Estimated by a model fitted to DFT

Calculations on orthorhombic SrN6(001)/cubic NaBr(100) with ML-estimated r2SCAN+rVV10 yield a work per unit area to separate the interface into two free surfaces of 0.25 J/m².
Calculations on cubic Fe4N(110)/tetragonal Pt3Ge(112) with ML-estimated r2SCAN+rVV10 yield a work per unit area to separate the interface into two free surfaces of 4.17 J/m².